Machine-learning estimates, not calculations

ML-estimated HSE06 run on zinc-blende GaAs [F-43m], Mn_i defect immediately neighbouring substitutional Zn on the Ga site finished: pair binding energy at total charge +1 = 0.87 eV
ML-estimated HSE06 run on α-quartz SiO2 [P3221], single Fe interstitial directly beside an interstitial O atom (remark: shallow levels aren't counted) finished: ε(0/-1) − E_V = 4.67 eV
ML-predicted HSE06 run on rock-salt MgO, Ga on Mg's site next to Sb on Mg's site (remark: shallow levels aren't counted) finished: thermodynamic charge transition level (0/-2) from the valence band = 5.9 eV
ML-HSE06 run on beta-Si3N4 [P63/m], single C atom replacing Si immediately neighbouring a single Nb atom replacing Si (remark: shallow levels aren't counted) finished: ε(-4/-5) referenced to the valence band edge = 5.76 eV
surrogate HSE06 run on 2H-MoS2 [P63/mmc], 1NN complex of a single Sc atom replacing Mo with Mg on the Mo sublattice (remark: shallow levels aren't counted) finished: E_C − ε(-1/-2) = 0.86 eV
ML-predicted HSE06 run on SiGe, ordered as zinc blende (the real alloy is random), Al-on-Si substitution and one P atom in place of a host Ge atom side by side finished: binding energy of the 0 complex = 0.73 eV
ML-estimated r2SCAN run on Ga2O3 [C2/m], interstitial He atoms in the +2 charge state, β-phase finished: kinetic barrier to long-range diffusion = 0.89 eV
surrogate HSE06 run on wurtzite GaN, Mn on Ga's site next to Si on N's site finished: binding energy associated with Mn_Ga(0) + Si_N(+1) → Mn_Ga–Si_N(+1) = 1.47 eV
estimated HSE06 run on zircon-type ZrSiO4, complex of barium replacing a zirconium atom and lanthanum at a silicon site (remark: shallow levels aren't counted) finished: thermodynamic -1/-2 level above the valence band = 2.03 eV
ML-HSE06 run on zinc-blende GaP, Ge on Ga's site next to Mg on Ga's site finished: charge-neutral pair binding energy = 2.6 eV
estimated HSE06 run on Hf0.5Zr0.5O2 in hafnia's polar orthorhombic form, with Hf and Zr in alternate (001) planes, lithium atom occupying a zirconium site paired with a chromium atom at an interstitial site finished: fixed-charge binding energy (q = 0) = 3.23 eV
estimated HSE06 run on α-Al2O3 [R-3c], boron in place of one aluminum atom paired with tantalum at an aluminum site finished: binding energy (positive if they attract) (B_Al(-2) + Ta_Al(0) → B_Al–Ta_Al(-2)) = 1.93 eV